Please note that all values here are machine-learned estimates of the indicated method's results, not actual calculations or measurements. Some random noise has been added.

The ML-predicted HSE06 data give the defect-pair binding energy for interstitial Ru paired with an interstitial Cu atom at nearest-neighbour distance in SiGe, ordered as zinc blende (the real alloy is random) (remark: all defects neutral) as about 0.77 eV.
The entry for Cr substituting for In and Sc occupying one In site on neighbouring sites in In2O3 records the ML-predicted HSE06 neutral-state binding energy as 0.5 eV.
For a system consisting of La(111) on Hf-ended orthorhombic perovskite-type SrHfO3(010) with 1.1e15 atoms/cm² of B where the two meet (remark: not checked against measurements), the ML-predicted r2SCAN work of separation (relaxed, with the impurity staying on whichever surface gives the lower energy) is about 0.5 J/m².
For the dopant-decorated vacancy B2Zn2V in Ge (Fd-3m), ML-predicted HSE06 gives the full dissociation energy (cost of separating the cluster into a vacancy and individual dopants, all neutral) as 2.1 eV.
ML-predicted HSE06 pair binding energy (energy of the isolated neutral defects minus that of the neutral pair) for the nearest-neighbour configuration of Br on the Se sublattice and the Cl_Se substitutional defect in ZnSe (F-43m): about 0.7 eV.
For an extra Ni atom between lattice sites at the buried interface of NiGe-covered Si(111) (remark: an idealized interface), ML-predicted r2SCAN gives the segregation energy (energy change on moving the dopant from inside the semiconductor to its most stable interface site) as -1.18 eV.
Evaluating the interfacial work of separation for a film of Sb(0001) on FeSi-type CoSi(001) with Mg at 12.5 atoms per nm² at the interface (remark: not checked against measurements) with ML-predicted r2SCAN gives 1.1 J/m².
For the relaxed separation work of a layer of Bi(0001) on a substrate of Al-ended 211 MAX-type V2AlC(0001) with Mn at 13.1 atoms per nm² sandwiched between them (remark: this method has passed no lab check, and failed one on pairs that react), ML-predicted r2SCAN+rVV10 yields 2.5 J/m².
If you need the binding energy (neutral pair relative to its separate neutral parts, positive if bound) for interstitial O immediately neighbouring a single Mo interstitial in rutile SnO2, ML-predicted HSE06 gives 3.66 eV.
The ML-predicted r2SCAN result for the relaxed interfacial work of separation of a layer of Cu(001) on a substrate of wurtzite-type ZnO(10-10) with 8.0 atoms/nm² of Cl sandwiched between them (remark: not checked against measurements) is 0.16 J/m2.
With ML-predicted HSE06, the neutral binding energy (referenced to the two isolated neutral defects, positive if pairing is favoured) for a defect pair in CeO2 with the Cl_i defect next to N at a site normally held by O is 0.4 eV.
